BaZr0.5Sn0.5O3/CaSnO3 on CaSnO3(001); an ML model of a dielectric-dependent hybrid+SOC (remark: this method failed a lab check); valence band step from CaSnO3 to BaZr0.5Sn0.5O3 0.27 eV
I4/mcm Ta2Si(101) on R-3 ZnTiO3(10-14); ML-r²SCAN+rVV10 with HSE06 band edges (remark: this method failed a lab check); φBn 0.89 eV
F in Ta at 500 K; ML-r2SCAN; Gibbs free energy of grain boundary segregation -1.46 eV
a-GeSiSe (atomic ratio Ge:Si:Se = 29:14:57); ML-r²SCAN+D3 (remark: a learned potential made the glass); per-atom formation energy -0.23 eV per atom
FeCrP metallic glass (atomic ratio Fe:Cr:P = 89:3:8); ML-r2SCAN (remark: a learned potential made the glass; the modulus is about 15% above a fully relaxed glass's); modulus of elasticity in tension 145 GPa
Nb6Sn10Te5Mo3 (space group F-43m, No. 216); ML-r2SCAN; resistivity ρ at 300 K 164 μΩ·cm
Ca2NiIr2 (space group Immm, No. 71); ML-r2SCAN; formation energy per atom -0.40 eV per atom
Sr3Mn2HfO9 (space group P-3m1, No. 164); ML-r²SCAN+U (remark: without LO-TO splitting); highest phonon wavenumber at q = 0 (without LO–TO splitting) 836 1/cm
Ba4Mn3O10 (space group Cmce, No. 64), for T = 300 K; ML-r²SCAN+U; κ_lat without phonon-isotope scattering 3.09 W/(m·K)
amorphous Al74Co18La8 oxynitride with 44% N; ML-r2SCAN (remark: a learned potential made the glass); low-frequency dielectric constant 12.3
Li(110) on top of BaZrN2(001); ML-r²SCAN+rVV10 with HSE06 band edges (remark: this method failed a lab check); φBn 0.16 eV
a-Si16.9Hf15.5Sr1.4O66.2; ML-r²SCAN+rVV10 (remark: a learned potential made the glass); modulus of elasticity in tension 88 GPa
KAm2AsO6 (space group C2/m, No. 12); ML-r2SCAN; estimated band-gap energy 0.28 eV
V9H7IrO3 (space group P-1, No. 2); ML-r²SCAN+rVV10; formation energy per atom -0.80 eV per atom
amorphous B44Si43Ti13 oxynitride with 24% N; ML-r²SCAN+rVV10 (remark: a learned potential made the glass); energy of formation ΔEf -2.32 eV per atom
β-Al0.5In0.5GaO3/β-Al0.25Ga1.75O3 heterostructure on β-Al0.5Ga1.5O3(001); an ML model of a dielectric-dependent hybrid+SOC (remark: this method failed a lab check); conduction band step from β-Al0.5In0.5GaO3 to β-Al0.25Ga1.75O3 0.29 eV
β-Lu2O3/β-Al1.5Ga0.5O3 heterostructure on β-Al0.5Ga1.5O3(001); an ML model of a dielectric-dependent hybrid+SOC (remark: this method failed a lab check); conduction band step from β-Lu2O3 to β-Al1.5Ga0.5O3 -0.35 eV
InGaO3(0001)/RbErO2(10-14) heterointerface, coincidence cell 2; ML-r²SCAN+rVV10 with HSE06 band edges (remark: 4f levels left out); valence band step from RbErO2 to InGaO3 -1.60 eV
VCoSi/4H-SiC(0001) metal-semiconductor junction; ML-r²SCAN with HSE06 band edges (remark: this method failed a lab check); φBn 1.17 eV
RuAl(110)/trigonal boria-type B2O3(01−11); ML-r²SCAN+rVV10 (remark: this method failed a lab check); reversible work per unit area to separate the interface into two free surfaces 0.45 J m⁻²
C12H18N4 (space group P21/c, No. 14); ML-r²SCAN and r²SCAN+rVV10; static dielectric constant κ 3.77
Ac2Mg3Cd2In2GaSn4 (space group I-4m2, No. 119); ML-r2SCAN; estimated band-gap energy 0.00 eV
half-Heusler NbFeSb, Te_{Sb}, at the allowed chemical potentials that minimize its formation energy; ML-r²SCAN with HSE06 band edges (remark: further charges may be stable); ΔHf (EF = E_VBM + Eg/2) 0.27 eV
AlCrSe3 (space group Cmc21); ML-r²SCAN+rVV10 (remark: without LO-TO splitting); highest phonon wavenumber at q = 0 (without LO–TO splitting) 420 1/cm